Machine-learning estimates for real and hypothetical materials.

## amorphous As37Ge20Te43
ML-r²SCAN+rVV10 results
remark: a learned potential made the glass
density ρ: 5.21 g/cc

## amorphous Si60Ca33W7 oxynitride with 12% N
ML-r²SCAN+rVV10 results
remark: a learned potential made the glass
density ρ: 3.10 g/cc

## amorphous As41Ge26Sb9Ga24
ML-r²SCAN+rVV10 results
remark: a learned potential made the glass
density ρ: 5.31 g/cc

## glassy In–Sb–Se (18 at.% In, 16 at.% Sb and 66 at.% Se)
ML-r²SCAN+rVV10 results
remark: a learned potential made the glass
density ρ: 5.25 g/cc

## melt-quenched amorphous Ti–Al–P (60 at.% Ti, 15 at.% Al and 25 at.% P)
ML-r2SCAN results
remark: a learned potential made the glass
density ρ: 4.32 g/cc

## glassy Ti–B (46 at.% Ti and 54 at.% B)
ML-r2SCAN results
remark: a learned potential made the glass
density ρ: 4.60 g/cc

## amorphous Ga62Sr32Ni6 oxide
ML-r²SCAN+rVV10 results
remark: a learned potential made the glass
density ρ: 4.85 g/cc

## melt-quenched amorphous Co–Cr–B (83 at.% Co, 6 at.% Cr and 11 at.% B)
ML-r2SCAN results
remark: a learned potential made the glass
density ρ: 8.47 g/cc

## amorphous Zn76Ge12In12 oxide
ML-r²SCAN+rVV10 results
remark: a learned potential made the glass
density ρ: 5.60 g/cc

## glassy Ba–Sb–Te–Se (8 at.% Ba, 26 at.% Sb, 19 at.% Te and 47 at.% Se)
ML-r²SCAN+rVV10 results
remark: a learned potential made the glass
density ρ: 5.33 g/cc

## melt-quenched amorphous Ga–Sr (51 at.% Ga and 49 at.% Sr)
ML-r²SCAN+rVV10 results
remark: a learned potential made the glass
density ρ: 4.11 g/cc

## glassy Te₀.₆₇Hf₀.₂₂Ta₀.₁₁Ox
ML-r²SCAN+rVV10 results
remark: a learned potential made the glass
density ρ: 6.33 g/cc

## glassy Sn–Cu–S (47 at.% Sn, 31 at.% Cu and 22 at.% S)
ML-r²SCAN+rVV10 results
remark: a learned potential made the glass
density ρ: 5.91 g/cc

## glassy Ta₀.₅₃B₀.₄₇Ox
ML-r²SCAN+rVV10 results
remark: a learned potential made the glass
density ρ: 5.45 g/cc

## glassy Pb₀.₄₉Mg₀.₃₁Al₀.₁₃Sn₀.₀₇Ox
ML-r²SCAN+rVV10 results
remark: a learned potential made the glass
density ρ: 6.57 g/cc

## amorphous Sb16S45Te39
ML-r²SCAN+rVV10 results
remark: a learned potential made the glass
density ρ: 4.55 g/cc

## glassy hafnium zirconium lanthanum oxynitride (Hf₀.₆Zr₀.₂₅La₀.₁₅O₀.₉₂₃N₀.₆₆₈)
ML-r²SCAN+rVV10 results
remark: a learned potential made the glass
density ρ: 8.21 g/cc

## glassy Al₀.₆Mg₀.₂₄Si₀.₁₂B₀.₀₄Ox
ML-r²SCAN+rVV10 results
remark: a learned potential made the glass
density ρ: 2.95 g/cc

## glassy LaSrSiOx (La:Sr:Si = 80:12:8)
ML-r²SCAN+rVV10 results
remark: a learned potential made the glass
density ρ: 5.83 g/cc

## glassy As–Sb–Se (12 at.% As, 16 at.% Sb and 72 at.% Se)
ML-r²SCAN+rVV10 results
remark: a learned potential made the glass
density ρ: 4.73 g/cc

## melt-quenched amorphous Fe–Ge–B (61 at.% Fe, 13 at.% Ge and 26 at.% B)
ML-r2SCAN results
remark: a learned potential made the glass
density ρ: 7.27 g/cc

## glassy P–Te–Se (20 at.% P, 32 at.% Te and 48 at.% Se)
ML-r²SCAN+rVV10 results
remark: a learned potential made the glass
density ρ: 4.54 g/cc

## glassy GeSrOx (Ge:Sr = 84:16)
ML-r²SCAN+rVV10 results
remark: a learned potential made the glass
density ρ: 4.15 g/cc

## amorphous Hf67Zr24Ta9 oxide
ML-r²SCAN+rVV10 results
remark: a learned potential made the glass
density ρ: 8.45 g/cc